Estimates only: a machine-learned model predicted what each named method would give, and no value below is a calculation or measurement. Some random noise has been added.

The neutral binding energy (referenced to the two isolated neutral defects, positive if pairing is favoured) for a defect pair in diamond with Br substituting for C next to Cd occupying one C site, according to estimated HSE06, is 4.3 eV.
The predicted defect-pair binding energy for ZnO containing the Sb_Zn substitutional defect and the Pd interstitial as nearest neighbours (remark: all defects neutral), using estimated HSE06, is about 1.46 eV.
For the 1NN complex of the Se-on-F substitution with the F interstitial in CaF2, the estimated HSE06 neutral-state binding energy is about 1.3 eV.
Q: What is the estimated HSE06 association energy (energy released on pairing, with all species neutral) for a single Mo atom replacing Al and O substituting for As side by side in AlAs (F-43m)? A: 0.6 eV.
